Estimates, from a fitted model

Columns: ML-estimated Debye temperature [kelvins]; ML-estimated thermal conductivity [W/(cm K)]; ML-estimated formation enthalpy [eV atom⁻¹]; ML-estimated linear thermal expansion coefficient [10⁻⁶/K]; ML-estimated highest phonon frequency [cm⁻¹]
CdCo3C = 415 0.15 0.08 11 665
NRhSi = 565 0.25 -0.68 6.4 699
Ga2Pt15S15 (Pm-3m) = 240 0.12 -0.42 7.7 408
Ga7Fe3 = 380 0.036 -0.17 16 302
TmIn4CoSi2 = 270 0.21 -0.33 13 331
CaCu2 = 265 0.8 -0.13 19 222
Ba2Cu2Ni0.2Co0.8Se2O2 = 222 0.015 -1.53 15 443
Ni1.52Fe0.48CrGa = 309 0.09 -0.20 17 252